Estimates, from a fitted model

Each compound, then its ML-estimated formation enthalpy [eV/atom]
Ge2Y | -0.66
Rb2I4O11 | -0.75
C2BHN2 | -0.16
Li5Pd3 | -0.36
P21/c Se3I2 | -0.01
ClH2LiO3 | -0.77
Y0.85Sm0.15H1.88 | -0.76
BiSCl0.39I0.61 | -0.53
BiS0.68Te0.32I | -0.35
P2Se1.2O1.8 | -0.9
SbPMo | -0.32
BiS4Cu3 | -0.29
Na2S3Sn | -1.0
Zn0.66Cd0.34O (P63mc, No. 186) | -1.6
AgCeF4 | -3.4
Cd4Ge5Nd4 | -0.66
CrO4Te | -1.7
Ge2O6SrZn | -2.3
N3Ru | 0.52
NRb3 | 0.08
Cr0.25Bi0.75S0.97 | -0.43
Zn3Bi2 | -0.02
Br6K2NaNd | -2.1
MgRe13 (Fm-3c, No. 226) | 0.00
FeI3 | -0.30
Ta2Zn | -0.08
CaBeF4 | -3.9
FeISe | -0.35
Pnma O5Pb3Si | -1.8
La10Se19 | -2.0
AlLa3O6 | -3.7
F2Li | -2.0